Neural-network predictions for possibly hypothetical materials (not simulated directly)

When a-Se$_{0.46}$As$_{0.28}$Ge$_{0.26}$ is calculated with ML-r²SCAN+D3 (remark: a learned potential made the glass), the energy of formation per atom is -0.07 eV/atom.